Surrogate-model predictions

We ran estimated r²SCAN+rVV10 on cubic GaP (100) on a cubic MgAl2O4 (100) substrate and found that its ideal work of separation (W_sep) is 2.53 J/m^2. When Fm-3m Ag(100) on P63/mcm Y5Ge3(0001) is calculated with estimated r²SCAN+rVV10, the ideal work of separation (W_sep) is 2.14 J/m^2. When I4/mcm Nb5Ge3(110) on P6222 NbSi2(10-11) is calculated with estimated r²SCAN+rVV10, the ideal work of separation (W_sep) is 3.97 J/m^2. We ran estimated r²SCAN+rVV10 on the SrMoO3 (110) (cubic perovskite structure)–TiAl (101) interface (remark: this method has passed no lab check, and failed one on pairs that react) and found that its separation work is 2.78 J/m^2. We ran estimated r²SCAN+rVV10 on tetragonal InBi (102) on a tetragonal PdHg (101) substrate and found that its ideal work of separation (W_sep) is 1.22 J/m^2. When cubic Ir (110) on a rhombohedral Sr2NI (0001) substrate is calculated with estimated r²SCAN+rVV10 (remark: this method failed a lab check: work of separation), the ideal work of separation (W_sep) is 0.77 J/m^2. We ran estimated r²SCAN+rVV10 on P4/mmm FePd(001) on Ibam SiS2(100) (remark: this method failed a lab check: work of separation) and found that its ideal work of separation (W_sep) is 1.01 J/m^2. We ran estimated r²SCAN+rVV10 on the Si-terminated Mo5Si3 (110) (W5Si3 structure)–Bi (0001) interface (remark: this method has passed no lab check, and failed one on pairs that react) and found that its separation work is 0.8 J/m^2. We ran estimated r²SCAN+rVV10 on C40 TaGe2 (0001) on a tetragonal MoSi2 (101) substrate and found that its ideal work of separation (W_sep) is 2.96 J/m^2. When the Si-terminated Mo3Si (110) (A15 structure)–Ru (0001) interface is calculated with estimated r²SCAN+rVV10 (remark: this method has passed no lab check, and failed one on pairs that react), the separation work is 4.56 J/m^2. We ran estimated r²SCAN+rVV10 on anti-ThCr2Si2-type Gd2BiO2 (001) on a cubic MgAl2O4 (100) substrate (remark: this method failed a lab check: work of separation) and found that its ideal work of separation (W_sep) is 2.25 J/m^2. When zinc-blende AlSb (110) on a rhombohedral RbNdSe2 (10-14) substrate is calculated with estimated r²SCAN+rVV10, the ideal work of separation (W_sep) is 0.48 J/m^2.